Surrogate-model predictions

* 3C-SiC, Bi on Si's site next to N on C's site: ML-predicted HSE06 binding energy when E_F lies at mid-gap -0.6 eV
* cubic BAs, single As atom replacing B adjacent to the Zr-on-B substitution: ML-estimated HSE06 pair binding energy at total charge +3 -0.76 eV